Note: every value here is a machine-learned estimate of the named method's result; none was calculated or measured. Some random noise has been added.

When an extra Zn atom between lattice sites at the interface of Co (hcp) on Ge(110) (remark: an idealized interface) is treated with ML-estimated r2SCAN meta-GGA, the bulk-to-interface transfer energy (dopant energy at the best interface site minus that in the semiconductor) is -3.0 eV.
This section concerns one Zn atom in an interstitial position at the buried interface of ZrGe2-covered SiGe(001) (remark: an idealized interface), whose dopant segregation energy (positive if the dopant prefers the semiconductor interior to every interface site) in ML-estimated r2SCAN meta-GGA is about -1.9 eV.
When an extra Mn atom between lattice sites at the buried interface of Os (hcp)-covered Si(111) (remark: an idealized interface) is treated with ML-estimated r2SCAN meta-GGA, the segregation energy per dopant atom is about -2.9 eV.
System: C at a site normally held by Ge at an interface site in the ZrSi2/Ge(110) stack (remark: an idealized interface); functional: ML-estimated r2SCAN meta-GGA; interfacial dopant segregation energy: about -2.1 eV.
